Ag2HgSnSe2S2 in Fmm2; ML-r2SCAN and r2SCAN+rVV10; below-bandgap Fresnel reflectance: 0.268
Au2(Se2S5)(SeS3)2 in C2/c; ML-DFT-HSE06; below-bandgap Fresnel reflectance: 0.188
HgPO3F in P21/c; ML-DFT-HSE06; below-bandgap Fresnel reflectance: 0.068
BeCaGe2P4 in I-4; ML-DFT-r2SCAN; below-bandgap Fresnel reflectance: 0.264
BiAg3S3 in R-3; ML-DFT-r2SCAN; below-bandgap Fresnel reflectance: 0.285
antimony(III) oxyfluoride in P42/nmc; ML-r2SCAN and r2SCAN+rVV10; below-bandgap Fresnel reflectance: 0.112
Li6Ge3Te4As8 in Ibam; ML-DFT-HSE06; below-bandgap Fresnel reflectance: 0.268
Mg4Sb2Te in I-42d; ML-DFT-HSE06; below-bandgap Fresnel reflectance: 0.236
SrCoSbSSe2 in P21/m; ML-DFT-HSE06; below-bandgap Fresnel reflectance: 0.249
Na3TeO3N in Pmn21; ML-DFT-r2SCAN; below-bandgap Fresnel reflectance: 0.0660
LaTbY2O6 in P1; ML-DFT-r2SCAN; below-bandgap Fresnel reflectance: 0.109
CuV3O8 in P-1; ML-PBEsol+U; below-bandgap Fresnel reflectance: 0.183